Machine-learning estimates (not simulated directly)

| formula | space group | system | theory | remark | (1+/0) thermodynamic transition level above the valence band edge [eV] |
|---|---|---|---|---|---|
| trigonal indium iodate | P-31c, #163 | V_In | ML-r²SCAN with HSE06 band edges | further charges may be stable | 1.69 |
| monoclinic Te₈Ir₄S₉ | P2₁, #4 | Sᵢ | ML-r²SCAN with HSE06 band edges | further charges may be stable | 0.41 |
| monoclinic CuGaS₂O₈ | C2/m, #12 | V_Ga | ML-DFT-HSE06 | further charges may be stable | 0.08 |
| LaTlP2O6 | C2/c | P vacancy | ML-DFT-HSE06 | further charges may be stable | 1.54 |